Estimated by a model fitted to DFT

1. 4H-SiC, diffusion of the Hf(Si)-Vac(Si) complex, neutral charge state: surrogate r2SCAN meta-GGA migration barrier 5.17 eV
2. diamond-cubic Si, diffusion of the Ca(Si)-Vac(Si) complex, 2+ charge state: ML-predicted r2SCAN meta-GGA migration barrier 2.18 eV
3. bixbyite In2O3, yttrium diffusing interstitially, 3+ charge state: surrogate r2SCAN meta-GGA migration barrier 1.7 eV
4. bixbyite Sc2O3, tantalum diffusing interstitially, 1+ charge state: ML-estimated HSE06 hybrid DFT migration barrier 2.26 eV
5. GaSb (F-43m), Si migration by the interstitial mechanism, zinc-blende, charge 0: ML-estimated r2SCAN meta-GGA migration barrier 0.57 eV
6. Y2O3 (Ia-3), Sr migration by the vacancy mechanism, bixbyite, on Y's site, paired with a vacancy of Y, charge -4: ML-r2SCAN meta-GGA migration barrier 2.62 eV
7. MgO (Fm-3m), Mn migration by the interstitial mechanism, rock-salt, charge +3: surrogate r2SCAN meta-GGA migration barrier 0.96 eV
8. ZnO (P63mc), Ba migration by the vacancy mechanism, wurtzite, on Zn's site, paired with a vacancy of Zn, charge -2: ML-estimated r2SCAN meta-GGA migration barrier 1.55 eV
9. ZrSiO4 (I41/amd), C migration by the interstitial mechanism, zircon-type, charge -2: ML-estimated r2SCAN meta-GGA migration barrier 1.26 eV
10. garnet Y3Al5O12, germanium diffusing interstitially, 2- charge state: ML-predicted HSE06 hybrid DFT migration barrier 0.86 eV
11. zinc blende InP, ruthenium diffusing interstitially, neutral charge state: estimated r2SCAN meta-GGA migration barrier 0.98 eV
12. orthorhombic NiSi, diffusion of the Se(Si)-Vac(Si) complex: ML-predicted r2SCAN meta-GGA migration barrier 1.64 eV
13. zinc blende ZnTe, copper diffusing interstitially, neutral charge state: surrogate r2SCAN meta-GGA migration barrier 0.28 eV
14. ordered ferroelectric HfZrO4, copper diffusing interstitially, neutral charge state: ML-estimated r2SCAN meta-GGA migration barrier 1.21 eV
15. fluorite-type NiSi2, diffusion of the O(Ni)-Vac(Ni) complex: ML-predicted r2SCAN meta-GGA migration barrier 2.89 eV
16. wurtzite BeO, chromium diffusing interstitially, 2+ charge state: estimated HSE06 hybrid DFT migration barrier 1.65 eV
17. fluorite-type CaF2, diffusion of the Ta(Ca)-Vac(Ca) complex, 2- charge state: ML-estimated r2SCAN meta-GGA migration barrier 2.63 eV
18. GeO2 (P42/mnm), Br migration by the interstitial mechanism, rutile, charge -1: surrogate r2SCAN meta-GGA migration barrier 0.52 eV
19. wurtzite GaN, diffusion of the Zr(Ga)-Vac(Ga) complex, 2- charge state: estimated r2SCAN meta-GGA migration barrier 2.38 eV
20. rutile TiO2, phosphorus diffusing interstitially, 1+ charge state: ML-predicted r2SCAN meta-GGA migration barrier 0.94 eV
21. zinc blende ZnSe, titanium diffusing interstitially, neutral charge state: ML-r2SCAN meta-GGA migration barrier 1.15 eV
22. corundum Al2O3, bromine diffusing interstitially, 3+ charge state: estimated r2SCAN meta-GGA migration barrier 2.69 eV
23. AlN (P63mc), As migration by the interstitial mechanism, wurtzite, charge +1: ML-predicted r2SCAN meta-GGA migration barrier 1.13 eV
24. ZrO2 (P21/c), Co migration by the interstitial mechanism, monoclinic, charge +1: ML-estimated r2SCAN meta-GGA migration barrier 2.81 eV